Calculated results with some random noise added

Crystal	Symmetry	System	Method	Remark	Result
monoclinic ZrO2	-	nearest-neighbour pair of the N-on-O substitution and the Cl-on-O substitution	approximate HSE06	at or just beyond a band edge in HSE06	CBM-referenced depth of ε(-1/-2) 0.15 eV
cuprite Cu2O	-	complex of magnesium replacing a copper atom and an oxygen vacancy	approximate HSE06	Mg_Cu–v_O(0) has rearranged away from the named sites	E_B (neutral) 0.46 eV
zinc-blende SiGe	F-43m	complex of a F_i interstitial and an O_i interstitial, an ordered alloy	approximate HSE06	F_i can rearrange into a lower defect	binding energy of the complex formed via F_i(-1) + O_i(0) → F_i–O_i(-1) 0.51 eV
Ga2O3	-	interstitially diffusing Cr in the +3 charge state, β-phase, unpaired electrons: 3	approximate r2SCAN	In r2SCAN a form with the displaced host atom further from the guest, or the host further rearranged, lies up to 0.3 eV below the lowest compact form; By the program's test, r2SCAN's top is a crossing of two electronic states, and not a smooth saddle	activation energy for migration (along [0 0 1]) 1.13 eV
m-HfO2	-	Sc_Hf substitution beside niobium substituting for hafnium	approximate HSE06	-	binding energy evaluated at mid-gap 0.48 eV
HfZrO4	Pc	F on O's site next to Si on Hf's site, an ordered alloy	approximate HSE06	some electrons of F_O–Si_Hf(-2) may be the host's own; some electrons of F_O–Si_Hf(-3) may be the host's own	transition level above valence band (-2/-3) 4.92 eV
Al2O3	C2/m	C migration by the vacancy mechanism, θ-phase, on O's site, paired with a vacancy of O, charge 0	approximate r2SCAN	r2SCAN's barrier changed by +0.39 eV from the smaller supercell to the larger, so it may not be converged in the cell's size	hopping barrier for long-range diffusion (along [0 1 0]) 3.64 eV
SrTiO3	I4/mcm	Sb interstitial in the +5 charge state, tetragonal	approximate r2SCAN	-	energy barrier for diffusion (excluding formation) (in all three dimensions) 3.68 eV
bulk 2H-WSe2	-	interstitial H atom with interstitial H as its nearest neighbour	approximate HSE06	-	ε(+2/0) referenced to the valence band edge 0.21 eV
InGaZnO4	P2/m	interstitial H atom and F occupying one O site side by side, an ordered alloy	approximate HSE06	-	association energy for F_O(+1) + H_i(+1) → F_O–H_i(+2) -0.13 eV
rhombohedral LaAlO3	R-3c	Sr_La substitutional defect in the first coordination shell of the Hf-on-Al substitution	approximate HSE06	-	energy released by the reaction Hf_Al(+1) + Sr_La(-1) → Hf_Al–Sr_La(0) 0.31 eV
rutile GeO2	-	As replacing a Ge atom next to a F atom occupying an O site	approximate HSE06	-	binding energy with the Fermi level at the valence band's top -1.04 eV
BN	P63/mmc	Cr in interstitial configuration [0], hexagonal	approximate r2SCAN	At the highest saddle the closed shell isn't the lowest electronic state; If the spin changes on the way, to 4 unpaired electrons, the barrier in r2SCAN could be as low as 0.35 eV; If the spin changes on the way, to 4 unpaired electrons, the barrier in HSE06 could be as low as 0.19 eV; If the spin changes on the way, to 2 unpaired electrons, the barrier in r2SCAN in the smaller cell could be as low as 1.31 eV	activation energy for migration (within the (0 0 1) plane) 2.62 eV
3C-SiC	F-43m	nearest-neighbor pair of a vacant Si site and N at a C site	approximate HSE06	-	ε(+1/0) measured down from the conduction band edge 2.15 eV
hafnon, HfSiO4	-	V_Si vacancy	approximate HSE06	v_Si(0) can rearrange into a lower defect; v_Si can rearrange into a lower defect	transition level above valence band (0/-1) 2.24 eV
rutile SnO2	-	N substituting for O directly beside substitutional N on the O site	approximate HSE06	-	E(0/-1) − E_VBM 2.76 eV